Task: estimate the ML-r2SCAN+rVV10 result for amorphous phosphorus-nitrogen-hydrogen (40 at.% P, 31 at.% N and 29 at.% H, 2.412 g/cc) (remark: a learned potential made the glass).
Answer: E 114 GPa

Task: estimate the ML-r2SCAN result for tungsten-platinum-lanthanum-nickel amorphous alloy (50 at.% W, 31 at.% Pt, 13 at.% La and 6 at.% Ni) (remark: a learned potential made the glass; the modulus is about 15% above a fully relaxed glass's).
Answer: E 120 GPa

Q: What does ML-r2SCAN+rVV10 give for amorphous arsenic-antimony-tellurium (22 at.% As, 66 at.% Sb and 12 at.% Te) (remark: a learned potential made the glass)?
A: The E is 29.9 GPa.

Q: What does ML-r2SCAN+rVV10 give for a-Ta₂₂.₇Pb₁₀.₂O₆₇.₁ (remark: a learned potential made the glass)?
A: The E is 60 GPa.

Q: What does ML-r2SCAN+rVV10 give for amorphous S59Co41 oxynitride with 60% N (remark: a learned potential made the glass)?
A: The E is 63 GPa.

Q: What does ML-r2SCAN give for amorphous Zr70Ta8Si15Cu7 (remark: a learned potential made the glass; the modulus is about 15% above a fully relaxed glass's)?
A: The E is 93 GPa.

Task: estimate the ML-r2SCAN+rVV10 result for a-Ba₂₀.₃Sr₁₄.₉Si₉.₉O₅₅ (remark: a learned potential made the glass).
Answer: E 47.6 GPa

Task: estimate the ML-r2SCAN+rVV10 result for a-Sn₂₅Ga₆.₇Li₅.₆O₆₂.₈ (remark: a learned potential made the glass).
Answer: E 123 GPa

Q: What does ML-r2SCAN+rVV10 give for a-Zr₁₀.₈La₉.₁Hf₇.₁Nb₆.₇O₆₆.₃ (remark: a learned potential made the glass)?
A: The E is 108 GPa.

Q: What does ML-r2SCAN+rVV10 give for amorphous Hf57Al31Nb12 oxide (remark: a learned potential made the glass)?
A: The E is 145 GPa.

Q: What does ML-r2SCAN+rVV10 give for amorphous La36Hf34Zr30 oxide (remark: a learned potential made the glass)?
A: The E is 113 GPa.

Task: estimate the ML-r2SCAN+rVV10 result for a-Hf₂₅.₈Y₉.₁O₆₅.₂ (remark: a learned potential made the glass).
Answer: E 140 GPa

Task: estimate the ML-r2SCAN result for iron-zirconium-silicon-boron amorphous alloy (70 at.% Fe, 15 at.% Zr, 10 at.% Si and 5 at.% B) (remark: a learned potential made the glass; the modulus is about 15% above a fully relaxed glass's).
Answer: E 132 GPa

Task: estimate the ML-r2SCAN result for beryllium-tungsten-tantalum-phosphorus amorphous alloy (81 at.% Be, 6 at.% W, 4 at.% Ta and 9 at.% P) (remark: a learned potential made the glass; the modulus is about 15% above a fully relaxed glass's).
Answer: E 176 GPa

Task: estimate the ML-r2SCAN+rVV10 result for a-Hf₂₄.₇Nb₄.₉Zr₂.₉O₆₇.₅ (remark: a learned potential made the glass).
Answer: E 140 GPa

Q: What does ML-r2SCAN+rVV10 give for a-La₁₂.₂Ti₁₀.₁Ta₈Bi₄.₅O₆₅.₂ (remark: a learned potential made the glass)?
A: The E is 86 GPa.

Q: What does ML-r2SCAN+rVV10 give for a-Zr₁₆.₄Ta₉.₈La₆.₆O₆₇.₂ (remark: a learned potential made the glass)?
A: The E is 111 GPa.

Q: What does ML-r2SCAN+rVV10 give for a-Si₂₃.₉B₁₁.₃O₆₄.₈ (remark: a learned potential made the glass)?
A: The E is 47.4 GPa.

Q: What does ML-r2SCAN+rVV10 give for amorphous titanium-indium-sulfur (24 at.% Ti, 9 at.% In and 67 at.% S) (remark: a learned potential made the glass)?
A: The E is 43.1 GPa.

Q: What does ML-r2SCAN+rVV10 give for amorphous indium-tellurium-sulfur (6 at.% In, 79 at.% Te and 15 at.% S) (remark: a learned potential made the glass)?
A: The E is 20.0 GPa.

Q: What does ML-r2SCAN+rVV10 give for amorphous La61Ta25Al8Hf6 oxide (remark: a learned potential made the glass)?
A: The E is 89 GPa.

Q: What does ML-r2SCAN+rVV10 give for a-(Ti₀.₈₇Si₀.₁₃)O₂ (remark: a learned potential made the glass)?
A: The E is 112 GPa.

Q: What does ML-r2SCAN+rVV10 give for amorphous Sb69Zn31 oxide (remark: a learned potential made the glass)?
A: The E is 91 GPa.

Task: estimate the ML-r2SCAN+rVV10 result for a-Ti₁₈.₁Nb₁₃.₁O₆₈.₈ (remark: a learned potential made the glass).
Answer: E 96 GPa